Estimated by a model fitted to DFT

Task: estimate the ML-estimated HSE06 result for Al on W's site next to Hf on W's site in 2H-WSe2 [P63/mmc].
Answer: defect-pair binding energy for Al_W(-1) + Hf_W(0) → Al_W–Hf_W(-1) 0.36 eV

Task: estimate the ML-estimated HSE06 result for the nearest-neighbour configuration of a single Nb atom replacing Ge and a single P atom replacing O in rutile GeO2.
Answer: stabilization energy of the pair in Nb_Ge(+1) + P_O(-1) → Nb_Ge–P_O(0) 0.52 eV